Machine-learning estimates, not calculations

Formula	Functional	Remark	W_sep [J/m2]
cubic TiN(100) on cubic FeSi(100)	surrogate r²SCAN+rVV10	this method failed a lab check: work of separation	3.36
monoclinic NiPS₃(001) on cubic ZnFe₂O₄(111)	surrogate r²SCAN+rVV10	-	0.65
cubic TiRu(111) on tetragonal BaHCl(001)	surrogate r²SCAN+rVV10	this method failed a lab check: work of separation	0.85
cubic CuS₂(100) on tetragonal AgAlS₂(101)	surrogate r²SCAN+rVV10	this method failed a lab check: work of separation	0.42
orthorhombic ScGe₂(021) on tetragonal BaTiO₃(100)	surrogate r²SCAN+rVV10	this method failed a lab check: work of separation	1.39
C2/c Ta2O5(110) on P63/mmc GaSe(0001)	surrogate r²SCAN+rVV10	-	0.34
CuZn(110) in contact with TiAl-terminated Ti₃AlC(001) (antiperovskite structure)	surrogate r²SCAN+rVV10	this method has passed no lab check, and failed one on pairs that react	2.72
hexagonal WC(101̄0) on monoclinic SrAl₄O₇(100)	surrogate r²SCAN+rVV10	this method failed a lab check: work of separation	0.7
cubic HfMo₂(110) on cubic Cs(110)	surrogate r²SCAN+rVV10	-	0.94
Pm-3m ZrRu(111) on I41/amd TiO2(112)	surrogate r²SCAN+rVV10	this method failed a lab check: work of separation	2.35
Ta(110) in contact with MgF₂(101) (rutile structure)	surrogate r²SCAN+rVV10	this method failed a lab check: a work of adhesion's change between two substrates	0.94
orthorhombic ZrGeTe₄(010) on cubic GaP(110)	surrogate r²SCAN+rVV10	-	0.36